Q: What does ML-r²SCAN+U and HSE06 give for TaNiNO6 [P42/m]?
A: The refractive index is 1.9.